Estimates, from a fitted model

The ML-estimated formation enthalpy exhibited by Er5As3 is -1.47 eV atom⁻¹.

In Ce1 Pd2 S7 Sr5 the ML-estimated lattice contribution to the thermal conductivity is 1.47 W/(m K) at room temperature.

The ML-estimated refractive index of Be0.8Zn0.2Se is generally given as 2.39.

For comparison, Sr9Ca3Zn2Hg4Te18 has an ML-estimated band gap of 1.29 eV.